ML estimates for materials that may not exist:

[ML-r2SCAN] Y2Hf2O5S2 (#139): static dielectric constant = 14
[ML-r²SCAN+rVV10] Pt2Si(112) on top of MgTa2O6(101) (remark: this method failed a lab check): work of separation = 0.9 J/m²
[ML-r²SCAN+rVV10] PdTe2 contact to ML WSSe (S side down): unrelaxed work of separation = 0.3 J/m²
[ML-r²SCAN+rVV10] Co(0001) contact to ML PdSe2: unrelaxed work of separation = 3.0 J/m²
[ML-HSE06] AgIn2AsS2 (#119): formation energy = -0.5 eV per atom
[ML-r²SCANh] Sn8Pb8Se21S3 (#12): electronic permittivity = 11
[ML-r2SCAN] Ga3Rh (#187): plasma frequency = 6.1 eV
[ML-HSE06 on a learned potential's paths] NiTiO3 (#148), O vacancy hopping, ion charge: -2, path: the easiest: migration barrier = 0.9 eV
[ML-r²SCAN+rVV10] LaHg (#221), (211) face: work function = 3.0 eV
[ML-r²SCAN with HSE06 band edges] Ta5Si3 deposited on GaN(000-1) (remark: this method failed a lab check): electron barrier = 0.5 eV
[ML-r2SCAN] Fe7C3 (Pnma), neutral Fe vacancy, Fe-rich: formation energy = 1.1 eV
[ML-r2SCAN] CaPtAl11 (C2/m), neutral Pt vacancy, Pt-rich: formation energy = 3.6 eV
[ML-r2SCAN] BeGa2GeN4 (#31), N and Ge on each other's sites, charge: 0: energy to exchange two nearby atoms = 10.6 eV
[ML-r²SCAN+rVV10] K2PaF7(11-1) on top of SrZn2P2(0001) (remark: this method failed a lab check): work of separation = 0.4 J/m²
[ML-r²SCAN+rVV10] LaAgBi2O5 (#127): predicted band gap = 0.9 eV
[ML-r2SCAN] B2S3 (Cmcm): electronic permittivity by r2SCAN = 4.6
[ML-r²SCAN+rVV10 with HSE06 band edges] orthorhombic perovskite-structured YAlO3(100)–Co(0001) interface: electron barrier = 3.3 eV
[ML-r2SCAN] amorphous Ta49B26Ni25 oxide (remark: a learned potential made the glass): static dielectric constant = 13
[ML-r2SCAN] Ni3Mn/amorphous Al2O3, interfacial oxygen 4.5 nm⁻² (remark: a learned potential made the glass; this method failed a lab check): effective work function = 5.3 eV
[ML-r²SCAN with HSE06 band edges] W2B deposited on Si(110), with interfacial Hf (remark: this method failed a lab check): electron barrier = 0.4 eV
[ML-HSE06] ScVO3 (#148), (01-12) face, from the bulk band edges: ionization energy = 4.8 eV
[ML-r²SCAN with HSE06 band edges] Zn2SnSiAs4 (#82), point defect Ga_Sn (remark: further charges may be stable): transition level above valence band (0/-1) = 0.0 eV
[ML-r2SCAN] NaMg4P3 (Cc), (11-1) surface: ionization energy = 3.9 eV
[ML-r2SCAN] Ga2Cu4Ir3Pd3 (P2/m), (100) surface: surface energy = 1.7 J/m²
[an ML model of a dielectric-dependent hybrid+SOC] Y0.5La0.5InO3/LaLu0.75Al0.25O3 heterojunction (substrate: Ba0.5Sr0.5HfO3(001)) (remark: this method failed a lab check): electron barrier from the first layer into the second = 1.9 eV
[an ML model of a dielectric-dependent hybrid+SOC] NaTaO3/KNb0.5Ta0.5O3 heterojunction (substrate: Ba0.5Pb0.5Zr0.5Ge0.5O3(001)) (remark: this method failed a lab check): electron barrier from the first layer into the second = -0.7 eV
[ML-r²SCAN with HSE06 band edges] Al11O15N (#1), point defect C_N (remark: further charges may be stable): transition level above valence band (0/-1) = 3.3 eV
[ML-HSEsol] AlGa7Sb4P4 (#115) (remark: without LO-TO splitting): highest zone-center phonon = 393 cm⁻¹
[ML-RPBE] LaNiAl4 (Cmcm), (010) surface: adsorption energy of N by RPBE = -1.3 eV
[ML-r2SCAN] LaNi2AsSb (Cmcm): phonon-limited resistivity at 300 K = 32 μΩ cm
[ML-r2SCAN] Pb2ZnGeSe3S (#1): formation energy = -0.5 eV per atom
[ML-r²SCAN+U+rVV10] AlRe3O12 (Ia-3): shear modulus = 21 GPa